A machine-learned model estimated all of the following values to approximate the stated functional; they are not calculations or measurements. Some random noise has been added.

This section concerns Na at a site normally held by Si immediately neighbouring Bi on the Si sublattice in silicon, whose defect-pair binding energy (all species neutral, positive for attraction) in ML-predicted HSE06 is about 2.3 eV.
Our ML-predicted r2SCAN estimate of the dopant segregation energy (positive if the dopant prefers the semiconductor interior to every interface site) for interstitial F at the interface of ScB12 (relaxed from COD 1511397) on Si(001) (remark: an idealized interface) is -1.80 eV.
Density functional theory with ML-predicted r2SCAN puts the work of separation for Pb(111) on baddeleyite-type ZrO2(-111) with 12.8 atoms/nm² of Ti where the two meet (remark: not checked against measurements) at about 1.8 J/m2.
Going by ML-predicted r2SCAN+rVV10, the work of separation (relaxed separated slabs minus the joined interface, per unit area, with the impurity on its preferred side) for the Ni(111)/rhombohedral trifluoride-type AlF3(11-20) boundary decorated with B at an areal density of 11.6 nm^-2 (remark: this method failed a lab check: a work of adhesion's change between two substrates) should be 0.4 J/m2.
Modelling an interface between Sc (hcp) and SiGe(110) containing a single Li interstitial (remark: an idealized interface) with ML-predicted r2SCAN, one finds that the interfacial segregation energy (energy at the preferred interface site, taking the semiconductor interior as zero) is -1.1 eV.
Density functional theory with ML-predicted HSE06 puts the binding energy (drop in energy from two distant neutral defects to one neutral pair) for SiGe, ordered as zinc blende (the real alloy is random) containing a single Pt interstitial and one Ni atom in place of a host Ge atom as nearest neighbours at about 1.6 eV.
In this work, the work of separation for N-ended Ta2N(-12-11) (ε-Fe2N structure) covered first with S impurities at 4.9e14 cm⁻² and then with Sr(111) (remark: not checked against measurements) at the ML-predicted r2SCAN level is 0.8 J/m².
Based on ML-predicted r2SCAN, the energy of segregation (dopant at the optimal interface site minus dopant in the semiconductor) for the In_Ge substitutional defect at the Ge(111) face beneath a layer of TaGe2 (CrSi2 type) (remark: an idealized interface) is estimated at -1.2 eV.
ML-predicted HSE06 defect binding energy (pair and separate parts all uncharged, positive means bound) for the Ag_Ga substitutional defect adjacent to the Bi-on-Ga substitution in In0.5Ga0.5As, with In and Ga in alternate (001) planes (the real alloy is mostly random): 1.3 eV.
What does ML-predicted r2SCAN give for the film-substrate work of separation (including relaxation, with the impurity remaining on the surface where it is more stable) of the Nb(110)/baddeleyite-type HfO2(-111) interface after the addition of H at 0.55 monolayer coverage (remark: not checked against measurements)? 0.8 J/m².
